Estimates for ideal, clean interfaces

At the estimated r2SCAN+rVV10 level, a Fm-3m Pt(111)/P63/mmc TlInS2(0001) stack (remark: this method failed a lab check: work of separation) shows a work of separation of 1.17 J m⁻².
At the estimated r2SCAN+rVV10 level, a Fd-3m ZrW2(100)/P4/nmm BiOF(001) stack (remark: this method failed a lab check: work of separation) shows a work of separation of 1.42 J m⁻².
At the estimated r2SCAN+rVV10 level, a Pm-3m LaCd(100)/R-3m CaCN2(01-12) stack (remark: this method failed a lab check: work of separation) shows a work of separation of 0.75 J m⁻².
According to estimated r2SCAN+rVV10, a Fm-3m SnTe(110)/F-43m TbNiSb(110) stack has a work of separation of 1.5 J m⁻².